Within ML-r2SCAN+rVV10, tetragonal PuOI (space group P4/nmm) is found to have an average electron effective mass of 6 m₀.